Machine-learning estimates, not calculations

With ML-estimated r2SCAN+rVV10, we obtain for the CdF2(111) [Fm-3m]/Bi4O7(010) [P-1] interface a work of separation of 0.61 J/m².
Calculations on the YSi2(10-10) [P6/mmm]/Cu2CdSnTe4(001) [I-42m] interface with ML-estimated r2SCAN+rVV10 (remark: this method failed a lab check: work of separation) yield a work of separation of 0.86 J/m².